Machine-learning estimates:

[ML-r²SCAN + SOC] LaAlTe3 (P4332, cubic): conduction spin splitting coefficient α = 0.1242 eV Å
[ML-r²SCAN] Na3Y2ScS6 (C2/m, monoclinic): ionic permittivity = 8.4